Surrogate-model predictions

At the estimated HSE level, Ru migration by the interstitial mechanism in Al2O3 [C2/m] (θ-phase, charge 0) shows a migration barrier of 0.61 eV.

At the surrogate HSE level, the N-In pair (N$_{i}$–In$_{Ga}$) in zinc blende AsGa [F-43m] shows an E$_{bind}$ (positive means attraction) for In$_{Ga}^{0}$ + N$_{i}^{+}$ -> (In$_{Ga}$–N$_{i}$)$^{+}$ of 0.1 eV.